Estimated by a model fitted to DFT

Q: What does ML-estimated DFT-r2SCAN give for O migration by the vacancy mechanism in SiC [P63mc] (4H, on C's site, paired with a vacancy of C, charge -2)?
A: The migration barrier is 3.6 eV.

Q: What does ML-DFT-HSE06 give for B on Mg's site next to C on O's site in MgO [Fm-3m]?
A: The E_bind for (B_Mg–C_O)••••• formed from B_Mg• + C_O•••• (isolated defects minus complex) is 2.46 eV.

Q: What does ML-DFT-HSE06 give for Fe on Zn's site next to N on O's site in InGaZnO4 [P2/m] (an ordered alloy)?
A: The E_bind for (Fe_Zn–N_O)•••• formed from Fe_Zn• + N_O••• (isolated defects minus complex) is -0.51 eV.

Q: What does ML-DFT-HSE06 give for the Zn-P pair (Zn_Al–P_O) in alpha-Al₂O₃?
A: The E_bind for (P_O–Zn_Al)•••••• formed from P_O••••• + Zn_Al• (isolated defects minus complex) is 2.22 eV.

Task: estimate the ML-predicted DFT-HSE06 result for the Ga-Y pair (Gaᵢ–Y_Ga) in wurtzite GaN.
Answer: E_bind for (Y_Ga–Gaᵢ)′ formed from Y_Ga× + Gaᵢ• + 2 e⁻ (isolated defects minus complex) 0.54 eV

Q: What does ML-DFT-HSE06 give for the O-Sr pair (Oᵢ–Sr_Si) in alpha-quartz SiO₂ [P3₂21, #154]?
A: The E_bind for neutral pair from neutral constituents (isolated defects minus complex) is 2.63 eV.

Task: estimate the estimated DFT-HSE06 result for the Cr-C pair (Crᵢ–C_O) in monoclinic ZrO₂ [P2₁/c, #14].
Answer: E_bind for neutral pair from neutral constituents (isolated defects minus complex) 3.13 eV

Task: estimate the ML-estimated DFT-HSE06 result for the Y-Sb pair (Y_Zn–Sb_Zn) in wurtzite ZnO [P6₃mc, #186].
Answer: E_bind for p-type limit, EF = Ev (isolated defects minus complex) -1.31 eV

Q: What does estimated DFT-HSE06 give for Nbᵢ migration in SnO₂ [P4₂/mnm, #136] (rutile, charge state +3)?
A: The migration barrier is 1.56 eV.

Q: What does ML-estimated DFT-r2SCAN give for Asᵢ migration in Ga₂O₃ [C2/m, #12] (β-phase, charge state -1)?
A: The migration barrier is 0.55 eV.

Task: estimate the estimated DFT-HSE06 result for the Co-W pair (Coᵢ–W_Hf) in baddeleyite-type HfO₂ (remark: shallow levels aren't counted).
Answer: (+4/+3) level relative to the valence band maximum 2.08 eV

Q: What does surrogate DFT-HSE06 give for the Si-Fe pair (Si_N–Fe_Si) in β-Si₃N₄ (remark: shallow levels aren't counted)?
A: The (0/-1) level relative to the valence band maximum is 3.06 eV.

Task: estimate the ML-estimated DFT-HSE06 result for the Si-La pair (Si_Cu–La_Cu) in cuprite (Cu₂O).
Answer: E_bind for (La_Cu–Si_Cu)• formed from La_Cu× + Si_Cu• (isolated defects minus complex) 0.88 eV

Q: What does ML-predicted DFT-r2SCAN give for diffusion of the Pd_N-v_N complex in TiN [Fm3̄m, #225] (rock-salt)?
A: The migration barrier is 4.13 eV.

Q: What does ML-estimated DFT-HSE06 give for the H-F pair (Hᵢ–F_As) in zincblende GaAs?
A: The E_bind for (F_As–Hᵢ)• formed from F_As× + Hᵢ• (isolated defects minus complex) is 1.96 eV.

Task: estimate the surrogate DFT-HSE06 result for the Y-W pair (Y_Ge–W_Ge) in hexagonal GeO₂.
Answer: E_bind for n-type limit, EF = Ec (isolated defects minus complex) 0.44 eV

Q: What does ML-DFT-HSE06 give for the Li-La pair (Li_Zr–La_Zr) in ZrSiO₄ [I4₁/amd, #141]?
A: The E_bind for (La_Zr–Li_Zr)′′′ formed from La_Zr′ + Li_Zr′′ (isolated defects minus complex) is -0.1 eV.

Q: What does ML-DFT-HSE06 give for the Na-P pair (Naᵢ–P_Si) in diamond cubic Si?
A: The E_bind for neutral pair from neutral constituents (isolated defects minus complex) is 0.07 eV.

Q: What does surrogate DFT-r2SCAN give for Crᵢ migration in TiO₂ [I4₁/amd, #141] (anatase, charge state +4)?
A: The migration barrier is 1.17 eV.

Q: What does surrogate DFT-HSE06 give for the Li-Ga pair (Li_In–Ga_P) in zincblende InP [F4̄3m, #216]?
A: The E_bind for neutral pair from neutral constituents (isolated defects minus complex) is 2.22 eV.

Q: What does surrogate DFT-HSE06 give for Al on B's site next to Fe on B's site in h-BN [P63/mmc] (remark: shallow levels aren't counted)?
A: The (0/-1) level's depth below the conduction band minimum is 2.37 eV.

Task: estimate the estimated DFT-HSE06 result for the C-Zr pair (Cᵢ–Zr_Zn) in ZnTe [F4̄3m, #216].
Answer: E_bind for (Zr_Zn–Cᵢ)•• formed from Zr_Zn•• + Cᵢ× (isolated defects minus complex) 0.57 eV

Task: estimate the estimated DFT-r2SCAN result for S migration by the vacancy mechanism in Sc2O3 [Ia-3] (bixbyite, on O's site, paired with a vacancy of O, charge -2).
Answer: migration barrier 3.34 eV

Q: What does ML-predicted DFT-HSE06 give for the Na-La pair (Na_Si–La_Si) in sinoite (Si₂N₂O)?
A: The E_bind for (La_Si–Na_Si)′ formed from La_Si× + Na_Si′ (isolated defects minus complex) is 1.66 eV.